Neural-network predictions for possibly hypothetical materials (not simulated directly):

According to ML-DFT (r2SCAN), Nb2SiS3 in Imm2 has a specific heat cv at 298 K of 0.415 J g⁻¹ K⁻¹.
At the ML-DFT (r2SCAN) level, Ba6HoY(BO3)6 in R-3 shows a specific heat cv at 298 K of 0.391 J g⁻¹ K⁻¹.
At the ML-DFT (r2SCAN) level, BeP6N12H4 in P1 shows a specific heat cv at 298 K of 0.765 J g⁻¹ K⁻¹.
At the ML-r²SCAN+U level, SiPdZr2O6 in Cmmm shows a specific heat cv at 298 K of 0.445 J g⁻¹ K⁻¹.
At the ML-r²SCAN+rVV10 level, Mg3BeS4 in P-43m shows a specific heat cv at 298 K of 0.797 J g⁻¹ K⁻¹.
According to ML-r²SCAN+U, LaCrO4Cl in P2_1/c has a specific heat cv at 298 K of 0.466 J g⁻¹ K⁻¹.
According to ML-r²SCAN+rVV10, ordered Ba0.5Sr0.5Te in P4/mmm has a specific heat cv at 298 K of 0.205 J g⁻¹ K⁻¹.
According to ML-r²SCAN+U, Na3Mn2In5F14 in P2_1/c has a specific heat cv at 298 K of 0.526 J g⁻¹ K⁻¹.
According to ML-r²SCAN+U, YHoO3 in Pnma has a specific heat cv at 298 K of 0.337 J g⁻¹ K⁻¹.
At the ML-DFT (r2SCAN) level, K3GaSiPO3F7 in P-1 shows a specific heat cv at 298 K of 0.728 J g⁻¹ K⁻¹.
At the ML-r²SCAN+U+rVV10 level, RuAg3 in P-1 shows a specific heat cv at 298 K of 0.226 J g⁻¹ K⁻¹.
According to ML-DFT (r2SCAN), Cd4Zn3Si3O12Te in P-43n has a specific heat cv at 298 K of 0.405 J g⁻¹ K⁻¹.